Surrogate-model predictions

Pd(100) on a Zr5Si3(10-10) substrate; estimated r2SCAN+rVV10; work of separation 5.21 J/m²